Machine-learning estimates, not calculations

[surrogate HSE] polar orthorhombic HfO2 in Pca21, defect pair of Si replacing Hf and P replacing Hf (SiHf–PHf) (remark: shallow levels aren't counted): transition level ε(1+/1−) measured from the VBM = 4.22 eV